Predictions of a model fitted to DFT for real and hypothetical materials:

Compound	Space group	Case	Functional	Remark	Result
AlInN2	I-42d, No. 122	vanadium-on-Al substitution	ML-HSE06	further charges may be stable	(0/-1) CTL above the VBM 3.00 eV
a-B0.6Nd0.4O1.5/InP	-	-	ML-r²SCAN with hybrid band edges	a learned potential made the glass; this method failed a lab check; 4f levels left out	conduction band offset (B0.6Nd0.4O1.5 relative to InP) 3.45 eV
NiBaC2	Amm2, No. 38	-	ML-r2SCAN	-	modulus of elasticity in shear 52 GPa
a-Te0.52Ag0.35Si0.13	-	-	ML-r²SCAN+rVV10	a learned potential made the glass	modulus of elasticity 32.9 GPa
Rh2H	P-3m1	-	ML-r2SCAN	-	intraband plasma frequency 7.66 eV
Y7Sc14B6Te6	Imm2	B migration by the vacancy mechanism, path: the easiest	ML-r²SCAN on a learned potential's paths	-	E_m 2.81 eV
C3H6BrLiSb2	P21/c, No. 14	-	ML-r²SCAN+rVV10	-	hole effective mass m_h* 1.70 m0
amorphous Fe39La33Zr28 oxide	-	-	ML-r²SCAN+rVV10	a learned potential made the glass	density (d) 5.71 g/cm3
Sn(100) coating on KCl(001) (rock salt type)	-	-	ML-r²SCAN+rVV10	this method failed a lab check	work of separation W_sep 0.24 J/m^2
TiAg2O3	C2/c, No. 15	-	ML-HSE06 with spin-orbit coupling where it matters, averaged at 300 K, over all directions	-	⟨m_h*⟩ (HSE06) 2.23 m0
omega-phase Ti	-	dilute Sr impurity	ML-r2SCAN	-	E_sol relative to the pure solute element 3.41 eV
AlxGa1−xP (x = 0.75)–Al0.25Ga0.75As0.25P0.75 heterointerface grown on GaP(001)	-	-	ML-HSE06 + SOC	this method failed a lab check	conduction-band edge of Al0.25Ga0.75As0.25P0.75 above that of Al0.75Ga0.25P 0.31 eV
RhTe2 on 4H-SiC(000-1)	-	-	ML-r²SCAN with HSE06 band edges	this method failed a lab check	Schottky barrier height for electrons 1.57 eV
amorphous Ge45Sb21Se34	-	-	ML-r²SCAN+rVV10	a learned potential made the glass	formation energy -0.02 eV per atom
Rh2N	Pnnm, No. 58	neutral V_N defect, N-rich	ML-r2SCAN	-	formation energy E_f 0.46 eV
KOH·H2O	P21/c, No. 14	-	ML-HSE06	-	electronic dielectric constant 2.18
Mg2TeSe	Cm, No. 8	-	ML-r²SCAN+rVV10	-	estimated energy band gap 2.72 eV
Rh(111) coating on CeO2(110) (fluorite type)	-	-	ML-r²SCAN+rVV10 with HSE06 band edges	-	Schottky barrier height for electrons 1.01 eV
Ga3Na4Ge3O12I sodalite	-	-	ML-r2SCAN	-	hole effective mass m_h* 34 m0
AuH3	I41/amd, No. 141	(110) facet, from the bulk band edges	ML-r²SCAN+rVV10	-	ionisation energy 6.24 eV
Hf2Sc2N	R-3m, No. 166	-	ML-r2SCAN	-	modulus of elasticity in shear 58 GPa
SnMgTl2Cl6	R-3, No. 148	-	ML-r²SCAN+rVV10	-	CBM effective mass 0.61 m0
NiGe2O3	Pnma	(311) surface	ML-r²SCAN+rVV10	-	ionisation energy 5.00 eV
Ta4K2O11	R-3c, No. 167	K_Ta defect, in the growth that favours it most	ML-r²SCAN with HSE06 band edges	further charges may be stable	defect formation energy E^f for a mid-gap Fermi level 4.55 eV
Al5Mg2Ge4B	P42/nnm, No. 134	-	ML-r2SCAN	-	modulus of elasticity in shear 37.9 GPa
LiCoAl2	Cmce	-	ML-r2SCAN	-	modulus of elasticity in shear 61 GPa
In2PdCu	Fm-3m, No. 225	-	ML-r2SCAN	-	intrinsic resistivity at 300 K 9.5 μΩ-cm
BaSr6La4Y5Te16	C2/m	-	ML-r²SCAN+rVV10	-	ΔE_f -1.82 eV per atom
Ag with K in solid solution (600 K)	-	-	ML-r2SCAN	-	grain-boundary segregation free energy ΔG_seg -0.82 eV
Be13Pd2LiB2	Immm, No. 71	(110) facet	ML-r2SCAN	-	γ_surf 1.91 J/m^2
Mg2Si(111)/RbHoS2(0001)	-	-	ML-r²SCAN+rVV10 with HSE06 band edges	4f levels left out	valence-band edge of Mg2Si above that of RbHoS2 0.06 eV
AlP(110)/As2O5(100)	-	-	ML-r²SCAN+rVV10 with HSE06 band edges	-	valence-band edge of AlP above that of As2O5 2.65 eV